Estimated by a model fitted to DFT

## tetragonal Mo5Si3(110)/hexagonal Hf5Si3(10-10) interface
ML-predicted r2SCAN+rVV10 results
work of separation: 4.07 J m-2

## Ni(001) on BaO-ended BaSnO3(001) (cubic perovskite structure)
ML-predicted r2SCAN+rVV10 results
remark: this method failed a lab check: a work of adhesion's change between two substrates
work of separation: 1.02 J m-2

## Fm-3m Ag(100) on F-43m CdS(110)
ML-predicted r2SCAN+rVV10 results
remark: this method failed a lab check: work of separation
work of separation: 0.95 J m-2

## R-3m NaLuS2(0001) on P63mc CdBr2(0001)
ML-predicted r2SCAN+rVV10 results
work of separation: 0.28 J m-2

## cubic Nb3Sn(100)/tetragonal ZrSiSe(001) interface
ML-predicted r2SCAN+rVV10 results
work of separation: 1.74 J m-2

## hexagonal BaAg5(0001)/W(100) [Im-3m] interface
ML-predicted r2SCAN+rVV10 results
work of separation: 2.86 J m-2

## rhombohedral BaTiF6(10-10)/rhombohedral KPrO2(10-14) interface
ML-predicted r2SCAN+rVV10 results
work of separation: 0.62 J m-2

## P63mc GaN(10-10) on Pnma Sr2Si(001)
ML-predicted r2SCAN+rVV10 results
work of separation: 1.5 J m-2

## orthorhombic YGe(001)/tetragonal Hf2Ge(101) interface
ML-predicted r2SCAN+rVV10 results
work of separation: 2.3 J m-2

## cubic ScPt(111)/cubic NiAl(110) interface
ML-predicted r2SCAN+rVV10 results
work of separation: 3.01 J m-2

## cubic Cu(100)/hexagonal Nb2AlC(0001) interface
ML-predicted r2SCAN+rVV10 results
work of separation: 4.22 J m-2

## hexagonal Ta4AlC3(0001)/hexagonal ThIr5(10-10) interface
ML-predicted r2SCAN+rVV10 results
work of separation: 5.49 J m-2

## hexagonal Cr2AlC(0001)/orthorhombic Sc2S3(001) interface
ML-predicted r2SCAN+rVV10 results
remark: this method failed a lab check: work of separation
work of separation: 1.94 J m-2

## hexagonal VB2(10-11)/cubic Mo(110) interface
ML-predicted r2SCAN+rVV10 results
work of separation: 4.61 J m-2

## TaN(10-11) [P-6m2]/cubic CoSi2(111) interface
ML-predicted r2SCAN+rVV10 results
work of separation: 3.64 J m-2

## cubic MgCu2(100)/cubic TbMg(100) interface
ML-predicted r2SCAN+rVV10 results
work of separation: 2.47 J m-2